ML estimates for real and hypothetical materials:

With ML-r²SCAN, we obtain for Hf4GaSi15Pt2 (I4/mmm) an elastic stiffness constant C12 of 93 GPa.